Surrogate-model predictions

When GaSb (100) [F-43m] on TiNiSn (110) [F-43m] is calculated with ML-r²SCAN+rVV10, the separation work is 2.08 J m-2. When Pm-3m LaZn(110) on Pnma CaSc2O4(100) is calculated with ML-r²SCAN+rVV10 (remark: this method failed a lab check: work of separation), the separation work is 1.29 J m-2. When Ti3AlC (100) [Pm-3m] on ScAl3 (111) [Pm-3m] is calculated with ML-r²SCAN+rVV10, the separation work is 2.81 J m-2. When Pd2B (010) [Pnnm] on PdS (001) [P42/m] is calculated with ML-r²SCAN+rVV10 (remark: this method failed a lab check: work of separation), the separation work is 2.22 J m-2.